Approximate values: calculated results with some random noise added.

Our approximate HSE06+SOC estimate of the shift of the electron barrier for the Si/amorphous Zr0.50Si0.50 interface (sample 2) with P in place of Si at site 2 of layer 2 (neighboring atoms: 1 Zr and 4 Si) is about -0.2 eV.
Entry for the Si/amorphous Ti0.50Si0.50 interface (sample 11) with Sb in place of Si at site 1 of layer 2 (neighboring atoms: 1 Ti and 4 Si): approximate r2SCAN (VASP, relaxed) segregation energy from the bulk = about -0.7 eV.
If you need the work of separation for nickel(001)/sinoite-type disilicon dinitride oxide (010) (remark: this method failed its lab check), approximate r2SCAN+rVV10 gives 2.29 J/m².
We report the approximate DFT (r2SCAN) energy relative to the main interface site (as an interstitial, in the interface) for H as an interstitial at the interface of Si0.75Ge0.25 on Si(110) (1.19×10¹⁴ per cm²) (remark: the alloy is an ordered stand-in) as 0.02 eV.
Using approximate hybrid DFT (HSE06), we find that the top of the highest hop in which the guest moves for diffusion of Al-site In via Al vacancies in corundum aluminum oxide (R-3c, #167, 3- charge state) is about 3.0 eV.
Evaluating the electron barrier for a film of molybdenum phosphide (0001) on zinc selenide (110) (remark: this method failed a lab check: a barrier's change between two metals on one substrate) with approximate r2SCAN+rVV10 with HSE06 band edges gives 0.75 eV.
In the approximate DFT (r2SCAN) description of Ta migration by the interstitial mechanism in HfO2 (Pca21, polar orthorhombic, charge +5), the upper bound on the migration barrier (within the (0 1 0) plane) is about 2.76 eV.
We report the approximate r2SCAN+rVV10 with HSE06 band edges hole barrier from the lower sheet into the upper for WTeS on PdSe2 (remark: this method failed a lab check: barrier for holes) as about 0.40 eV.
[approximate hybrid DFT (HSE06)] The segregation energy (from the interior of Si) for B in place of Ge or Si at the interface of Si0.75Ge0.25 on Si(001) (1.69×10¹⁴ per cm²) (remark: the alloy is an ordered stand-in) is -0.10 eV.
Note on diffusion of O-site F via O vacancies in rhombohedral LAO (R-3c, #167, 1+ charge state) (remark: At the highest saddle the closed shell isn't the lowest electronic state): migration barrier (in all three dimensions) with approximate DFT (r2SCAN) is 3.43 eV.
For the Se-for-Ge substitution at plane 4, site 1 (4-fold coordinated by Ge) in a-Ti0.50Ge0.50-on-Ge contact sample 1, the approximate r2SCAN (VASP, relaxed, k points: 4) segregation energy from the bulk is -0.62 eV.
Based on approximate DFT (r2SCAN), the segregation energy (from the interior of Al0.5Ga0.5As) for substitutional In on the Al or Ga site at the Al0.5Ga0.5As/GaAs(001) heterointerface (0.78×10¹⁴ atoms/cm²) is estimated at 0.04 eV.
The table lists the approximate hybrid DFT (HSE06) transition level above valence band (+1/-1) for B_Be in wurtzite beryllia (P63mc, #186) as 7.04 eV.
The approximate DFT (r2SCAN) result for the free energy of segregation to grain boundaries of cobalt in molybdenum at 700 K is -1.00 eV.
The short answer is that the approximate DFT (r2SCAN) migration barrier (along [1 0 1]) for Fe_i diffusion in monoclinic zirconium dioxide (P21/c, #14, 3+ charge state, unpaired electrons: 3) (remark: If the spin changes on the way, to 5 unpaired electrons, the barrier in r2SCAN could be as low as 2.87 eV; If the spin changes on the way, to 5 unpaired electrons, the barrier in HSE06 could be as low as 2.59 eV) is 3.11 eV.
Approximate r2SCAN+rVV10 with HSE06 band edges puts the electron barrier from the lower sheet into the upper for the 2D heterostructure germanium selenide/zirconium nitride iodide at about 1.6 eV.
For reference, the approximate DFT (r2SCAN) migration barrier (along [0 0 1]) for Zn_i diffusion in zircon-type hafnium orthosilicate (I41/amd, #141, 2+ charge state) is 0.11 eV.
For reference, the approximate hybrid DFT (HSE06) transition level above valence band (0/-1) for the Se_Si–Ga_Si pair in silicon-I (remark: at or just beyond a band edge in HSE06) is 1.15 eV.
